Read every value below as a machine-learned estimate of what the stated method would give, not as a calculation or measurement. Some random noise has been added.

ML-estimated r²SCAN predicts the interface segregation energy (lowest-energy interface site minus semiconductor bulk site) for Mg substituting for Ge at the plane of contact between iron germanide and germanium(110) (remark: an idealized interface) to be -1.9 eV.
When cobalt disilicide on silicon(111) with vanadium at an interstitial site at the interface (remark: an idealized interface) is treated with ML-estimated r²SCAN, the segregation energy (negative when the best interface site is more stable than a site inside the semiconductor) is -2.7 eV.
Note on the CaGe (CrB type)/silicon(110) interface with Mg substituting for Si (remark: an idealized interface): best-site segregation energy with ML-estimated r²SCAN is about -2.81 eV.
The predicted best-site segregation energy for an interstitial B atom at the rhodium/silicon(001) interface (remark: an idealized interface), using ML-estimated r²SCAN, is -3.6 eV.
As for the P_Si substitutional defect at the interface between potassium (bcc) and SiGe(110) (remark: an idealized interface), the minimum segregation energy (interface minus semiconductor interior, at the most favourable site) with ML-estimated r²SCAN comes out at -2.1 eV.
The short answer is that the ML-estimated r²SCAN minimum segregation energy (interface minus semiconductor interior, at the most favourable site) for the nickel monoboride/silicon(110) heterointerface hosting the Al-on-Si substitution (remark: an idealized interface) is -1.69 eV.
Property: segregation energy (minimum dopant energy over interface sites minus its energy within the semiconductor); system: one Pt atom in an interstitial position at the interface of PdSn4 on silicon(110) (remark: an idealized interface); ML-estimated r²SCAN value: -1.8 eV.
